{"compound": "delafossite CuCrO2(1-102)/rhombohedral NaBiO3(0001) heterojunction", "method": "ML-r2SCAN+rVV10 with HSE06 band edges", "barrier height for holes going from CuCrO2 to NaBiO3 [eV]": 2.17}
{"compound": "tetragonal AgGaS2(101)/tetragonal Bi2O2Se(103) heterojunction", "method": "ML-r2SCAN+rVV10 with HSE06 band edges", "barrier height for holes going from AgGaS2 to Bi2O2Se [eV]": 0.12}